These calculated values have been blurred a little, so none is exact.

Entry for N on O's site next to Ta on Hf's site in HfZrO4 (Pc, an ordered alloy): approximate DFT (r2SCAN) metastable transition level above valence band (+5/+4) = -0.26 eV.
According to approximate DFT (r2SCAN), the metastable transition level above valence band (+4/+3) for a nearest-neighbor C(O)–Fe(Ga) pair in β-Ga2O3 (C2/m, No. 12) equals 1.2 eV.
In the approximate hybrid DFT (HSE06) description of a nearest-neighbor Hf(Si)–O(N) pair in β-Si3N4 (P63/m, No. 176), the metastable transition level above valence band (+1/0) is 4.07 eV.
The short answer is that the approximate DFT (r2SCAN) metastable transition level above valence band (+1/0) for a nearest-neighbor Si(Sc)–v(O) pair in bixbyite Sc2O3 is 4.22 eV.
